| crystal | space group | system | functional | remark | result |
|---|---|---|---|---|---|
| Ce6AmO12 | R-3 | - | ML-r2SCAN+U | - | estimated energy band gap 0.0 eV |
| Ga2Co2VTi2Pd | #166 | - | ML-r²SCAN | - | estimated energy band gap 0.0 eV |
| ZnCaSe2 | #62 | (112) surface, from the bulk band edges | ML-r²SCAN | - | E_vac − E_VBM 5.5 eV |
| SrBa2O3 | #71 | scandium-on-barium substitution | ML-HSE06 | further charges may be stable | (1+/0) thermodynamic transition level above the valence band edge 3.6 eV |